rhombohedral strontium calcium platinum silicide (Sr<sub>2</sub>CaPt<sub>7</sub>Si<sub>2</sub>) in #166 was studied in ML-r2SCAN, where its resistivity times mean free path along worst axis equals 29.6 ×10⁻¹⁶ Ω m².
tetragonal manganese iron germanide (Mn<sub>2</sub>Fe<sub>3</sub>Ge) in #141 was studied in ML-r2SCAN, where its resistivity times mean free path along worst axis equals 28.7 ×10⁻¹⁶ Ω m².
Within ML-r2SCAN, rhombohedral SrYNbZn<sub>5</sub>Ge<sub>4</sub>Ir<sub>2</sub> in #166 is found to have a resistivity times mean free path along worst axis of 63 ×10⁻¹⁶ Ω m².
Within ML-r2SCAN, monoclinic La-Ni-Pt compound La<sub>4</sub>Ni<sub>2</sub>Pt in #9 is found to have a resistivity times mean free path along worst axis of 44.1 ×10⁻¹⁶ Ω m².
Within ML-r2SCAN, VPt6Au in P4/mmm is found to have a resistivity times mean free path along worst axis of 14.3 ×10⁻¹⁶ Ω m².
Within ML-r2SCAN, ScFeNi2C in Amm2 is found to have a resistivity times mean free path along worst axis of 29.6 ×10⁻¹⁶ Ω m².
Ca2Au12As7 in P-6 was studied in ML-r2SCAN, where its resistivity times mean free path along worst axis equals 54 ×10⁻¹⁶ Ω m².
orthorhombic Ca-La-Pt-Ga compound CaLaPt<sub>4</sub>Ga<sub>4</sub> in #42 was studied in ML-r2SCAN, where its resistivity times mean free path along worst axis equals 26.8 ×10⁻¹⁶ Ω m².
Within ML-r2SCAN, La6Hf2Al3W in C2/m is found to have a resistivity times mean free path along worst axis of 34.5 ×10⁻¹⁶ Ω m².
orthorhombic ordered BaGa<sub>0.5</sub>Al<sub>0.5</sub> in #63 was studied in ML-r2SCAN, where its resistivity times mean free path along worst axis equals 70 ×10⁻¹⁶ Ω m².
Within ML-r2SCAN, rhombohedral Nb-In-Co-Sn compound NbIn<sub>2</sub>Co<sub>4</sub>Sn<sub>10</sub> in #160 is found to have a resistivity times mean free path along worst axis of 54 ×10⁻¹⁶ Ω m².
Within ML-r2SCAN, Mg5Ag4In4 in I4/m is found to have a resistivity times mean free path along worst axis of 15.3 ×10⁻¹⁶ Ω m².
Within ML-r2SCAN, orthorhombic Ba-Ir-Ti compound Ba<sub>8</sub>IrTi<sub>3</sub> in #21 is found to have a resistivity times mean free path along worst axis of 106 ×10⁻¹⁶ Ω m².
Within ML-r2SCAN, monoclinic Ca<sub>12</sub>Mg<sub>2</sub>Cr<sub>3</sub>Co<sub>6</sub>C<sub>16</sub> in #12 is found to have a resistivity times mean free path along worst axis of 192 ×10⁻¹⁶ Ω m².
Ca12Mg8In21Co6 in P2/m was studied in ML-r2SCAN, where its resistivity times mean free path along worst axis equals 76 ×10⁻¹⁶ Ω m².
Within ML-r2SCAN, tetragonal yttrium palladium tin antimonide (YPd<sub>2</sub>SnSb) in #129 is found to have a resistivity times mean free path along worst axis of 19.5 ×10⁻¹⁶ Ω m².
Within ML-r2SCAN, orthorhombic Gd-Al compound Gd<sub>2</sub>Al in #62 is found to have a resistivity times mean free path along worst axis of 39.8 ×10⁻¹⁶ Ω m².
Within ML-r2SCAN+rVV10, tetragonal lanthanum bismuth telluride (LaBiTe) in #129 is found to have a resistivity times mean free path along worst axis of 438 ×10⁻¹⁶ Ω m².
Within ML-r2SCAN, LaTaSi2 in P-42m is found to have a resistivity times mean free path along worst axis of 36.0 ×10⁻¹⁶ Ω m².
orthorhombic Sr-Rh-Ga compound SrRh<sub>2</sub>Ga<sub>5</sub> in #71 was studied in ML-r2SCAN, where its resistivity times mean free path along worst axis equals 19.7 ×10⁻¹⁶ Ω m².
Within ML-r2SCAN, Ni3ZnB in C2/m is found to have a resistivity times mean free path along worst axis of 16.6 ×10⁻¹⁶ Ω m².
Within ML-r2SCAN, tetragonal La-Mg-Sn compound La<sub>6</sub>MgSn in #139 is found to have a resistivity times mean free path along worst axis of 41.6 ×10⁻¹⁶ Ω m².
Within ML-r2SCAN, tetragonal calcium lanthanum arsenide (CaLaAs) in #129 is found to have a resistivity times mean free path along worst axis of 125 ×10⁻¹⁶ Ω m².
tetragonal Sc-Ir-Zn compound ScIrZn<sub>5</sub> in #123 was studied in ML-r2SCAN, where its resistivity times mean free path along worst axis equals 14.6 ×10⁻¹⁶ Ω m².